Estimated by a model fitted to DFT

According to ML-predicted HSE06, the Lu-on-Hf substitution directly beside S on the O sublattice in polar orthorhombic HfO2 (remark: shallow levels aren't counted) has a transition level below conduction band (+5/+3) of 4.93 eV.